Values estimated by a neural network for possibly hypothetical materials (not first-principles results)

Calculations on the Y_S–S_Y double antisite in Y8Ge3Te3PS (Amm2) (charge: 0) with ML-r2SCAN+rVV10 yield a defect formation energy E_form of a closely spaced antisite pair of 6.2 eV.
Calculations on Al8V3Zn4Pt6 (P4/nmm) with ML-r²SCAN yield a predicted E_gap of 0.0 eV.
With ML-r2SCAN with HSE06's shift, we obtain for amorphous W–Si–Hf–Zr–O (18 at.% W, 4.6 at.% Si, 3 at.% Hf, 1.6 at.% Zr and 72.7 at.% O) (remark: a learned potential made the glass; this method failed a lab check) a predicted optical band gap E_g from the Tauc plot of 4.2 eV.
Calculations on CdFeO3 (Pm-3m) with ML-r2SCAN+rVV10 yield a ΔH_f of -1.3 eV per atom.
Calculations on Ba3Y2O5I2 (P-43n) with ML-r²SCAN yield an electronic dielectric permittivity ε_el (r2SCAN meta-GGA) of 4.1.
Calculations on a N atom occupying an O lattice site in LaOF (lanthanum oxide fluoride) (R-3m) with ML-HSE (remark: further charges may be stable) yield a transition level ε(−1/0) measured from the VBM of 2.2 eV.
Calculations on amorphous Si25As75 with ML-r2SCAN+rVV10 (remark: a learned potential made the glass) yield a formation energy relative to the pure elements of 0.0 eV per atom.
With ML-r2SCAN+rVV10, we obtain for the (111) surface of MgAl2SnN4 (Pc) a surface energy of 2.3 J/m^2.
Calculations on an Al atom occupying a Si lattice site in SiO2 (silicon(IV) oxide) (P3_221) with ML-r2SCAN with HSE06 band edges (remark: further charges may be stable) yield a transition level ε(−1/0) measured from the VBM of 2.3 eV.
Calculations on a NiAs/BP (110) Schottky junction with ML-r2SCAN with HSE06 band edges (remark: this method failed a lab check) yield a φ_Bn of 1.3 eV.
With ML-r²SCAN, we obtain for Be19Y3Zr16NbN40 (Cm) a shear modulus of 119 GPa.
With ML-r²SCAN, we obtain for CaV2Al20 (Fd-3m) a predicted E_gap of 0.0 eV.